A fitted model's guesses for known or invented materials (not simulated directly).

Q: What does ML-DFT (r2SCAN) give for a-W19.3Ca8.7La2.1O69.8 (remark: a learned potential made the glass)?
A: The static relative permittivity is 11.

Task: estimate the ML-DFT (r2SCAN) result for a-Si14.5W10.5La5.9O69.2 (remark: a learned potential made the glass).
Answer: static relative permittivity 8

Q: What does ML-DFT (r2SCAN) give for amorphous Ge77B23 oxide (remark: a learned potential made the glass)?
A: The static relative permittivity is 5.2.

Task: estimate the ML-DFT (r2SCAN) result for a-Hf27La5.9Si4.1O46.6N16.4 (remark: a learned potential made the glass).
Answer: static relative permittivity 21

Task: estimate the ML-DFT (r2SCAN) result for a-La28Al12O60 (remark: a learned potential made the glass).
Answer: static relative permittivity 21

Q: What does ML-DFT (r2SCAN) give for a-SnAsTe (atomic ratio Sn:As:Te = 22:32:46) (remark: a learned potential made the glass)?
A: The static relative permittivity is 34.

Q: What does ML-DFT (r2SCAN) give for amorphous Ge30Se57S13 (remark: a learned potential made the glass)?
A: The static relative permittivity is 7.4.

Q: What does ML-DFT (r2SCAN) give for a-Si28.9Al11.3O29.9N29.9 (remark: a learned potential made the glass)?
A: The static relative permittivity is 7.4.

Task: estimate the ML-DFT (r2SCAN) result for a-Zr18.3Mg9.9Hf4.8Ti3.7O63.4 (remark: a learned potential made the glass).
Answer: static relative permittivity 21

Q: What does ML-DFT (r2SCAN) give for silicon boron calcium oxynitride glass (B/(Si+B+Ca) = 0.1, Ca/(Si+B+Ca) = 0.07, N/(N+O) = 0.71) (remark: a learned potential made the glass)?
A: The static relative permittivity is 8.

Task: estimate the ML-DFT (r2SCAN) result for a-Hf25.4La12.5O47.2N14.9 (remark: a learned potential made the glass).
Answer: static relative permittivity 23

Task: estimate the ML-DFT (r2SCAN) result for amorphous Si9Te56Se35 (remark: a learned potential made the glass).
Answer: static relative permittivity 21